Surrogate-model predictions

When Ti2Se (010) grown on SrY2O4 (100) is calculated with ML-estimated r2SCAN+rVV10 (remark: this method failed a lab check: work of separation), the work of separation is 1.67 J/m². When P-6m2 WN(10-12) on I4/m Ti4O5(001) is calculated with ML-estimated r2SCAN+rVV10, the work of separation is 3.72 J/m². We ran ML-estimated r2SCAN+rVV10 on Pnnm PtGe2(110) on Pm-3m Ni3Si(110) and found that its work of separation is 3.59 J/m². We ran ML-estimated r2SCAN+rVV10 on Zr2Si (001) grown on LaTe (100) and found that its work of separation is 1.78 J/m². We ran ML-estimated r2SCAN+rVV10 on Pd4Se (001) grown on PdGa (100) and found that its work of separation is 3.31 J/m². When the BeAl2O4 (101) (olivine structure)–K (110) interface is calculated with ML-estimated r2SCAN+rVV10 (remark: this method failed a lab check: a work of adhesion's change between two substrates), the work of separation is 0.75 J/m². We ran ML-estimated r2SCAN+rVV10 on In(101) on Sc2Si2O7(110) (thortveitite structure) (remark: this method failed a lab check: a work of adhesion's change between two substrates) and found that its work of separation is 0.42 J/m². When CuAu(101) on TiAl-ended Ti3AlC(001) (antiperovskite structure) is calculated with ML-estimated r2SCAN+rVV10 (remark: this method has passed no lab check, and failed one on pairs that react), the work of separation is 2.97 J/m². We ran ML-estimated r2SCAN+rVV10 on P63mc AlN(0001)A on Pnnm FeAs2(001) and found that its work of separation is 2.24 J/m². We ran ML-estimated r2SCAN+rVV10 on ScPt3 (100) grown on BiTi8O7 (010) and found that its work of separation is 3.19 J/m². We ran ML-estimated r2SCAN+rVV10 on P312 SrGeTeO6(11-20) on P-3m1 La2O3(0001) and found that its work of separation is 1.57 J/m². We ran ML-estimated r2SCAN+rVV10 on F-43m TiPtGe(100) on P-4m2 AlInAs2(100) [zincblende (110)] and found that its work of separation is 1.71 J/m².